Values estimated by a neural network for known or invented materials (not simulated directly)

amorphous 52.9HfO$_{2}$–23.5La$_{2}$O$_{3}$–14.7P$_{2}$O$_{5}$–8.8Ta$_{2}$O$_{5}$ (mol%)
functional: ML-r²SCAN with HSE06's shift
remark: a learned potential made the glass; this method failed a lab check
predicted Tauc gap: 5.45 eV

Ca$_{5}$Rh$_{3}$ (0001) surface in P6$_{3}$/mcm, #193
functional: ML-r2SCAN meta-GGA
surface energy: 0.66 J/m2

double perovskite Sr$_{2}$InTaO$_{6}$ (010) surface, from the bulk band edges
functional: ML-r2SCAN meta-GGA
ionization potential: 6.90 eV

Ta$_{3}$Rh/a-SiO$_{2}$
functional: ML-r2SCAN meta-GGA
remark: a learned potential made the glass; this method failed a lab check
effective work function: 4.08 eV

SrCa2Y6O12 in P-6
functional: ML-r2SCAN meta-GGA
mean lattice thermal conductivity with one isotope of each element at 300 K by the Boltzmann equation in r2SCAN: 2.48 W/(m K)

K2CdSbHCl10 in Pbam
functional: ML-r2SCAN meta-GGA
shear modulus: 5.9 GPa

SrMnO2 in Pmmm
functional: ML-r²SCAN+U
shear modulus: 59 GPa

amorphous 81.7SiO$_{2}$–11.8Al$_{2}$O$_{3}$–6.5B$_{2}$O$_{3}$ (mol%)
functional: ML-r²SCAN with HSE06's shift
remark: a learned potential made the glass; this method failed a lab check
predicted Tauc gap: 7.12 eV

BiAlO$_{2}$ (0001) surface in R$\bar{3}$m, #166
functional: ML-r²SCAN+rVV10
surface energy: 1.03 J/m2

Y2BeCd4Te4S4 in C2/m, Cd on Be's site, in the growth that favours it most
functional: ML-r²SCAN+rVV10 with HSE06 band edges
remark: further charges may be stable
formation energy with Fermi level in mid gap: 0.13 eV

K$_{2}$O(110) (Fm$\bar{3}$m)/RbErS$_{2}$(10$\bar{1}$4) (R$\bar{3}$m) junction
functional: ML-r²SCAN+rVV10 with HSE06 band edges
remark: 4f levels left out
valence offset (film less substrate): -0.21 eV

Na$_{3}$Np$_{2}$O$_{7}$ in I4/mmm, #139
functional: ML-r2SCAN meta-GGA
formation energy: -2.74 eV/atom

NdSb$_{5}$O$_{12}$ in R$\bar{3}$m, #166
functional: ML-r2SCAN meta-GGA
mean linear thermal expansion at 300 K: 5.5 ppm/K

CuZnScS$_{3}$ in R3m, #160
functional: ML-r2SCAN meta-GGA
electronic permittivity by r2SCAN: 7.79

Ta$_{2}$Mn$_{3}$Si in P6$_{3}$/mmc, #194
functional: ML-r2SCAN meta-GGA
shear modulus: 134 GPa

Ga$_{3}$AgAu$_{2}$ in P4/mmm, #123, neutral missing Ga atom, Ga-rich conditions
functional: ML-r2SCAN meta-GGA
formation energy: -0.06 eV

Ca$_{2}$Sb$_{3}$ (210) surface in Pnna, #52
functional: ML-r2SCAN meta-GGA
work function: 3.92 eV

Cu(111) on Li2O(110) (antifluorite structure)
functional: ML-r²SCAN+rVV10 with HSE06 band edges
electron barrier: 3.66 eV

Th$_{2}$N$_{2}$S (0001) surface in P$\bar{3}$m1, #164
functional: ML-r2SCAN meta-GGA
ionization potential: 5.54 eV

CsRbNa$_{2}$S$_{2}$ in P1, #1
functional: ML-HSE06 hybrid DFT
predicted band gap: 3.32 eV

monolayer ZrNCl on PdTe2
functional: ML-r²SCAN+rVV10
unrelaxed work of separation: 0.20 J/m²

Nd$_{2}$MgGeSe$_{6}$ in P2$_{1}$/c, #14
functional: ML-HSE06 hybrid DFT
remark: without LO-TO splitting
highest zone-center phonon: 281 cm-1

PrZrCuSnO$_{6}$ (011) surface in P2$_{1}$/m, #11
functional: ML-r2SCAN meta-GGA
surface energy: 0.91 J/m2

SrSc$_{2}$O$_{4}$ (001) surface in Pnma, #62
functional: ML-RPBE
adsorption energy of H by RPBE: 0.85 eV

Ba$_{12}$SnP$_{6}$ in Im$\bar{3}$, #204
functional: ML-r2SCAN meta-GGA
shear modulus: 10.7 GPa

amorphous 75.7SiO$_{2}$–18.3Sc$_{2}$O$_{3}$–5.9SrO (mol%)
functional: ML-r²SCAN+rVV10
remark: a learned potential made the glass
formation energy: -3.22 eV/atom

SbAsSe$_{2}$S in P2$_{1}$/c, #14, missing As atom, under the most favorable growth conditions for the defect
functional: ML-r²SCAN with HSE06 band edges
remark: further charges may be stable
formation energy with Fermi level in mid gap: 1.01 eV

GaAsHBr in C2/m, #12, calculated at 300 K
functional: ML-r²SCAN+rVV10
isotopically pure lattice thermal conductivity: 3.3 W/(m K)

Mg$_{2}$In$_{2}$SeTe$_{4}$ in P$\bar{3}$m1, #164, calculated at 300 K
functional: ML-r²SCAN+rVV10
isotopically pure lattice thermal conductivity: 1.88 W/(m K)

ScPdAu4 in C2/m
functional: ML-r2SCAN meta-GGA
shear modulus: 39.7 GPa

Pnma HfSi(210) on P2/c InNbO4(010)
functional: ML-r²SCAN+rVV10 with HSE06 band edges
remark: this method failed a lab check
electron barrier: 0.83 eV

MnGa$_{3}$CoRh$_{3}$ (001) surface in C2, #5
functional: ML-r2SCAN meta-GGA
surface energy: 1.70 J/m2